Values estimated by a neural network (not calculations)

| Crystal | Symmetry | System | Theory | Result |
|---|---|---|---|---|
| PdGa | Pm-3m | (110) surface | ML-RPBE | adsorption energy of OH by RPBE 0.3 eV |
| BiCu2AsS4 (010) surface | Pmn21 | - | an ML model of the study of adsorption in HSE06 (starting from r2SCAN's structures) | adsorption energy of O by HSE06 2.1 eV |
| PtRhAs | Immm | (001) surface | ML-RPBE | adsorption energy of CH3 by RPBE 0.8 eV |
| YPd2As2 (103) surface | I4/mmm | - | ML-DFT-r2SCAN | adsorption energy of H by r2SCAN 0.2 eV |
| Cr3Al7 (13-3) surface | C2/m | - | ML-DFT-r2SCAN | adsorption energy of CO by r2SCAN -1.6 eV |
| CaMgHf4 (111) surface | F-43m | - | ML-RPBE | adsorption energy of N by RPBE -2.9 eV |
| LaPd2Al (001) surface | Pnma | - | ML-RPBE | adsorption energy of CO by RPBE -0.9 eV |
| Au3Pd5 (110) surface | P4/mmm | - | ML-RPBE | adsorption energy of OH by RPBE 1.0 eV |
| Y5Rh2In4 (100) surface | Pbam | - | ML-RPBE | adsorption energy of H by RPBE -0.7 eV |
| Cd2GeSnP4 (100) surface | I-4 | - | ML-RPBE | adsorption energy of N by RPBE 0.3 eV |
| Mg5Al5Sn | P-6m2 | (0001) surface | an ML model of the study of adsorption in HSE06 (starting from r2SCAN's structures) | adsorption energy of H by HSE06 0.0 eV |
| LaPt4Si12 (110) surface | Im-3 | - | ML-DFT-r2SCAN | adsorption energy of OH by r2SCAN -1.5 eV |
| PdInSn (101) surface | P42/mmc | - | an ML model of the study of adsorption in HSE06+D4 (starting from r2SCAN's structures) | adsorption energy of O by HSE06+D4 1.2 eV |
| Cu9Au5 (10-14) surface | R-3m | - | ML-DFT-r2SCAN | adsorption energy of H2O by r2SCAN -0.4 eV |
| SrPt3Al2 | P6/mmm | (10-11) surface | ML-RPBE | adsorption energy of N by RPBE 0.3 eV |
| KCu5Si3 (101) surface | Cmcm | - | an ML model of the study of adsorption in HSE06 (starting from r2SCAN+rVV10's structures) | adsorption energy of H by HSE06 -0.5 eV |
| Th2ScC3 (10-12) surface | P-3m1 | - | ML-RPBE | adsorption energy of CO by RPBE -1.8 eV |
| ZrFe3 | I4/mmm | (112) surface | ML-RPBE | adsorption energy of O by RPBE -1.8 eV |
| Zr2N (110) surface | P42/mnm | - | ML-RPBE | adsorption energy of S by RPBE -3.4 eV |
| HoVSi2 (010) surface | Cmcm | - | ML-DFT-r2SCAN | adsorption energy of H2O by r2SCAN -0.9 eV |
| Mn3Co2 (01-15) surface | R-3m | - | an ML model of the study of adsorption in HSE06+D4 (starting from r2SCAN+rVV10's structures) | adsorption energy of S by HSE06+D4 -2.6 eV |
| YPtMg | Cmcm | (130) surface | ML-DFT-r2SCAN | adsorption energy of H by r2SCAN -0.6 eV |
| Co2Ir5Zn (11-20) surface | P-6m2 | - | an ML model of the study of adsorption in HSE06 (starting from r2SCAN's structures) | adsorption energy of O by HSE06 0.1 eV |
| La4IrAu2 (10-1) surface | C2/m | - | ML-RPBE | adsorption energy of H by RPBE -0.5 eV |
| Na3Zn5Ga (101) surface | Imma | - | an ML model of the study of adsorption in HSE06+D4 (starting from r2SCAN's structures) | adsorption energy of OH by HSE06+D4 -1.0 eV |
| Ti4GaSi7 (101) surface | Imm2 | - | an ML model of the study of adsorption in HSE06 (starting from r2SCAN's structures) | adsorption energy of F by HSE06 -1.4 eV |
| Sr5(BO3)3Cl (010) surface | C2221 | - | ML-RPBE | adsorption energy of H by RPBE 0.9 eV |
| InGeS (100) surface | Pca21 | - | ML-RPBE | adsorption energy of OH by RPBE 0.3 eV |
| CuGeH12C14N10 (110) surface | P-1 | - | an ML model of the study of adsorption in HSE06 (starting from r2SCAN+rVV10's structures) | adsorption energy of CO by HSE06 0.0 eV |
| Cs3MgTiFeF11 (110) surface | C2 | - | ML-RPBE | adsorption energy of N by RPBE 2.1 eV |
| MgCaTa4O12 | Cmmm | (081) surface | ML-RPBE | adsorption energy of H by RPBE 0.1 eV |
| Au3As | I-43d | (110) surface | ML-RPBE | adsorption energy of OH by RPBE 0.8 eV |